Approximate values: calculated results with some random noise added.

[approximate dielectric-dependent hybrid + spin-orbit coupling] The valence-band offset (β-Al₀.₅Ga₁.₅O₃ minus β-Al₁.₅In₀.₂₅Ga₀.₂₅O₃) for the β-Al₀.₅Ga₁.₅O₃/β-Al₁.₅In₀.₂₅Ga₀.₂₅O₃ heterojunction on a (010) β-Al₁.₅In₀.₂₅Ga₀.₂₅O₃ substrate (remark: this method failed a lab check: barrier for holes) is about 0.1 eV.
Within approximate HSE06 + spin-orbit coupling, the valence-band offset (In₀.₆₈₇₅Ga₀.₃₁₂₅As₀.₈₇₅Sb₀.₁₂₅ minus Al₀.₂₅Ga₀.₇₅Sb) for In0.6875Ga0.3125As0.875Sb0.125/Al0.25Ga0.75Sb on InAs(001) comes to -0.46 eV.
Approximate HSE06 hybrid DFT puts the ΔE vs. main interface site (Ga site, In₀.₅Ga₀.₅As atomic layer 4) for manganese incorporated on aluminum, gallium or indium sites at the interface between In₀.₅Al₀.₅As and the In₀.₅Ga₀.₅As(001) substrate (1.44×10¹⁴ cm⁻²) at 0.0 eV.
Note that the approximate r2SCAN meta-GGA activation energy for diffusion for vacancy-mediated Ru diffusion on the Au sublattice in fcc Au (Fm3̄m) is about 1.56 eV.
Here the E_seg (from bulk Ge) for zinc occupying Ge or Si lattice sites at the interface of germanium on (001)-oriented silicon (1.69×10¹⁴ cm⁻²) is given by approximate HSE06 hybrid DFT as 0.12 eV.
We report the approximate HSE06 hybrid DFT E_bind for neutral pair from neutral constituents (isolated defects minus complex) for a C-on-Si substitution neighboring interstitial O in zinc-blende Si₀.₅Ge₀.₅ (ordered alloy structure) (remark: C_Si–O_i(0) can rearrange into a lower defect; C_Si(0) can rearrange into a lower defect) as 0.22 eV.
For the valence-band offset (WSSe minus Sb₂Te₃) for Sb2Te3 on WSSe (remark: this method failed a lab check: barrier for holes), the approximate r²SCAN+rVV10 with HSE06 band edges value is about 0.19 eV.
If approximate r2SCAN meta-GGA is used for interfacial Ge occupying Al or Ga lattice sites in the Al₀.₂₅Ga₀.₇₅N/GaN(0001) heterostructure (0.95×10¹⁴ cm⁻²), the resulting segregation energy E_seg from the GaN interior is 0.03 eV.
Our approximate HSE06 hybrid DFT estimate of the E_bind for neutral pair from neutral constituents (isolated defects minus complex) for interstitial F next to interstitial F in wurtzite GaN (P63mc) (remark: the host may rearrange around F_i–F_i(0); F_i can rearrange into a lower defect) is about 2.43 eV.
With approximate HSE06 hybrid DFT, the (+3/+2) defect level below the bottom of the conduction band for substitutional Sb neighboring substitutional Te in Si-I is about 1.3 eV.
When S_Si in the film at the a-Ti₀.₅₀Si₀.₅₀/Si interface (wide sample 3, site 2, coordination: 4 Ti, 2 Si) is treated with approximate r²SCAN (VASP, unrelaxed), the change in n-type Schottky barrier height is about -0.12 eV.
When a N-on-O substitution neighboring a Sr-on-La substitution in rhombohedral perovskite AlLaO₃ is treated with approximate HSE06 hybrid DFT, the (+3/+2) defect level below the bottom of the conduction band is 4.28 eV.
The entry for interstitial Sb diffusion in zinc-blende CdTe (F4̄3m, singly positive) (remark: The search reached its limit of time before it had tried every likely hop, so a lower path is likelier than usual) records the approximate r2SCAN meta-GGA three-dimensional migration energy as 0.0 eV.
The approximate r2SCAN meta-GGA value of the GB segregation energy E_seg per defect for a Σ27(115) grain boundary in Rh with Cl in hole 1 and O in hole 3 and Si for its tight atom is -1.18 eV.
The approximate HSE06 hybrid DFT segregation energy E_seg from the Si₀.₅Ge₀.₅ interior for P in place of Ge or Si at the interface of Si0.5Ge0.5 on Si(111) (1.95×10¹⁴ per cm²) (remark: the alloy is an ordered stand-in) is about -0.19 eV.
The valence-band offset (TaVO₅ minus Si₂N₂O) for the TaVO₅(100) [Pnma]/Si₂N₂O(100) [Cmc2₁] interface, according to approximate r²SCAN+rVV10 with HSE06 band edges, is about -0.46 eV.
For Zn migration by the interstitial mechanism in YOF (R-3m, rhombohedral, charge 0), the upper bound on the 3D migration barrier expected from approximate r2SCAN meta-GGA is 2.39 eV.
Within approximate r2SCAN meta-GGA, the (+1/0) defect level above the top of the valence band for substitutional In neighboring substitutional Se in diamond cubic Si comes to about 0.7 eV.
